Estimates, from a fitted model

# ML-estimated band gap E_g [eV]; ML-estimated static dielectric constant; ML-estimated electronic dielectric constant
CeSi2O6 = 3.65 8.8 3.19
CaHf0.2Ti0.8O3 = 3.41 189 5.1
Sm8FeTe13Cl = 0.61 23.8 11.0
KMnBr3 = 4.30 7.6 3.23
Ca3InSb3 = 0.72 20.1 11.5
Si0.8Mg0.2 = 0.68 18.8 15.5
Cu2CdSnSeS2.25O0.75 (Cm, monoclinic) = 1.29 12.6 7.8
P63mc Al4GeC4 = 2.27 14.1 7.2
Al2Fe3Si2.2Sn0.8 = 0.15 43.4 24.1
Y4SnSe4O4 = 1.17 18.3 6.2
CsCN0.9Li0.1O = 5.35 5.9 2.38
ScZn2FeO5 = 2.28 15.2 4.39
GaCo2HO4 = 2.79 11.9 3.89
Pb0.97Sr0.03ClF (P4/nmm, tetragonal) = 4.88 34.8 4.27
Zr0.1Ti0.9S3 = 1.07 13.4 9.4
TaCu0.5Cs0.5S3 = 1.07 22.0 7.9
Mo2CBr8 = 1.55 6.0 5.2
Cs2IDy0.28Sb0.72Br6 = 1.72 7.3 3.86
RbInTe2 = 1.88 9.8 6.2
NdFe2SbO6 = 1.72 18.3 4.43
Te0.97S0.03 = 0.40 40.4 24.2
Al0.46Ga0.54As = 1.99 11.7 9.4
KBi5S8 = 1.03 59 11.4
Sr4Sb2O = 1.34 22.5 7.4